melt-quenched amorphous Si<sub>0.66</sub>Mg<sub>0.34</sub>O<sub>1.66</sub> by ML-r2SCAN+rVV10 (remark: a learned potential made the glass) => dens. 2.6 g/cm3
Cu<sub>4</sub>MgLa<sub>2</sub>Te<sub>6</sub> in R-3m by ML-DFT-r2SCAN => estimated E<sub>g</sub> 0.9 eV